ML estimates for known or invented materials:

| Crystal | Space group | System | Theory | Remark | Result |
|---|---|---|---|---|---|
| P6/mmm ScB2(0001) on Pnnm PtO2(110) | - | - | ML-r²SCAN+rVV10 with HSE06 band edges | this method failed a lab check | Schottky barrier Φ<sub>n</sub> 1.04 eV |
| Mg in Ag at 600 K | - | - | ML-r²SCAN | - | GB segregation free energy -0.14 eV |
| amorphous Sb44As7S35Te14 | - | - | ML-r²SCAN+rVV10 | a learned potential made the glass | mass per unit volume 4.90 g/cm³ |
| As12 Ge8 Mg8 N1 P3 | C2 | (20-1) surface plane | ML-r²SCAN | - | surface formation energy 0.74 J m-2 |
| LiRhS2 | P21 | - | ML-r²SCAN | - | electron effective mass 0.82 m_e |
| ZnHgS2 | P3m1 | - | ML-r²SCAN | - | B<sub>0</sub> 67 GPa |
| O24 Sb9 Sr4 Tc3 | Immm | - | ML-r²SCANh | - | estimated E<sub>g</sub> 2.03 eV |
| Al1 Ba3 S10 Sb3 | R-3m | - | ML-r²SCAN+rVV10 | - | electron effective mass 0.51 m_e |
| Ba9 In1 O3 Sc2 | Pm-3m | (110) surface plane | ML-r²SCAN | - | surface formation energy 0.44 J m-2 |
| interface between PtGe and 4H-SiC(0001) | - | - | ML-r²SCAN | - | specific interfacial energy 1.17 J m-2 |
| Al(001) on Sc2Si2O7(111) (thortveitite structure) | - | - | ML-r²SCAN+rVV10 | this method failed a lab check | W<sub>sep</sub> 0.78 J m-2 |
| In(101)/SrMoO<sub>3</sub>(110) (cubic perovskite type) | - | - | ML-r²SCAN+rVV10 | this method failed a lab check | W<sub>sep</sub> 0.96 J m-2 |